Properties predicted by machine learning for possibly hypothetical materials.

crystal, space group, case, theory, remark, result
NaCs2ICl6, I4/mmm, -, ML-r2SCAN+rVV10, -, heat of formation -1.5 eV atom⁻¹
amorphous Co45Se34Ge21, -, -, ML-r2SCAN+rVV10, a learned potential made the glass, elastic modulus (E) 66 GPa
β-AlGaO3/β-Al0.5In0.25Ga1.25O3 on β-Al0.75In0.5Ga0.75O3(001), -, -, an ML model of a dielectric-dependent hybrid + spin-orbit coupling, this method failed a lab check, conduction band offset (β-Al0.5In0.25Ga1.25O3 relative to β-AlGaO3) -0.6 eV
magnesium bromide (0001) with a nickel disilicide (111) overlayer, -, -, ML-r2SCAN+rVV10, this method failed a lab check, ideal work of separation 0.2 J/m^2
Ta2CTeSe, P6_322, -, ML-r2SCAN+rVV10, -, bulk modulus B 78 GPa
Pd3In6Al8La3Ba2, F222, -, ML-r2SCAN, -, modulus of rigidity 39 GPa
2L-NiS, -, -, ML-r2SCAN+rVV10, this method failed a lab check, W_sep 0.45 J/m^2
lead sulfide (100) with a NbGa3(001) overlayer, -, -, ML-r2SCAN+rVV10, this method failed a lab check, ideal work of separation 1.3 J/m^2
Sc3CCl3(110), I4_132, -, an ML model of the study of adsorption in HSE06+D4 (starting from r2SCAN's structures), -, O adsorption energy (HSE06+D4) -2.3 eV
NaAlGe2O6, C2/c, -, ML-r2SCAN+rVV10, -, heat of formation -2.3 eV atom⁻¹
tungsten mononitride/InGaP2(110), -, -, ML-r2SCAN with HSE06 band edges, this method failed a lab check, n-type Schottky barrier height 0.6 eV
zirconia, R-3m, substitutional F on the O site, ML-HSE06, further charges may be stable, donor level (+/0) above E_v 5.0 eV
ordered Mg0.25Zn0.75Te0.2Se0.2S0.6, P-1, -, ML-r2SCAN, -, static relative permittivity 9
Zr2Y2O2N2I3F, Pmmn, -, ML-HSE06, -, estimated energy band gap 2.4 eV
amorphous Si0.92Zr0.08O1.45N0.36, -, -, ML-r2SCAN+rVV10, a learned potential made the glass, formation energy -2.6 eV atom⁻¹
Sr8Pt3In, R-3m, -, ML-r2SCAN+rVV10, -, modulus of rigidity 11 GPa
calcium orthogermanate, I-4, temperature: 300, ML-r2SCAN, -, "directionally averaged lattice thermal conductivity κ_l at 300 K for a monoisotopic composition (Peierls–Boltzmann equation, r2SCAN) 4 W/(m K)"
SrNi3Sb3, Pm-3, -, ML-r2SCAN, -, modulus of rigidity 28 GPa
VCoSi on β-Ga2O3(100), -, -, ML-r2SCAN, -, specific interfacial energy 1.4 J/m^2
amorphous Al0.54B0.28Ca0.18O0.31N0.73, -, -, ML-r2SCAN+rVV10, a learned potential made the glass, mass density 2.8 g cm⁻³
Mg2SrN2, P-3m1, substitutional Nb on the Sr site, ML-r2SCAN with HSE06 band edges, further charges may be stable, acceptor level (0/-) above E_v 2.9 eV
Zn5Rh2Ca5, I4mm, -, ML-r2SCAN, -, heat of formation -0.3 eV atom⁻¹
HgGd2VO6, R3, -, ML-r2SCAN, -, ε_elec from r2SCAN 5.7
VNbCu6Te8, P-42m, H interstitial, ML-r2SCAN+rVV10 with HSE06 band edges, further charges may be stable, donor level (+/0) above E_v 0.4 eV
"amorphous SiO2–P2O5–B2O3–Nb2O5 (76.5 mol% SiO2, 9.3 mol% P2O5, 8.6 mol% B2O3, 5.6 mol% Nb2O5)", -, -, ML-r2SCAN with HSE06's shift, a learned potential made the glass; this method failed a lab check, estimated band gap energy by the Tauc method 5.0 eV
Ni7La2, P4mm, -, ML-r2SCAN, -, modulus of rigidity 44 GPa
iridium, Fm-3m, isolated Sc impurity, ML-r2SCAN, -, solution energy referenced to the solute's elemental chemical potential -2.4 eV
Mg2AlRh5B2, P4/mbm, -, ML-r2SCAN, -, modulus of rigidity 101 GPa
Zr3Cr on amorphous ZrO2, -, -, ML-r2SCAN, a learned potential made the glass, unrelaxed interfacial separation energy per unit area 4.1 J/m^2
NiGa2O4, Imma, "O migration by the vacancy mechanism, charge: -2, path: the easiest", ML-r2SCAN+U on a learned potential's paths, -, migration energy barrier 1.1 eV
BaY2ThMg2C4, P4mm, (110) surface, ML-RPBE, -, energy of nitrogen adsorption with the revised Perdew–Burke–Ernzerhof (RPBE) functional -1.4 eV
scandium monosulfide (100)/GST(0001), -, -, ML-r2SCAN+rVV10 with HSE06 band edges, this method failed a lab check, n-type Schottky barrier height -0.2 eV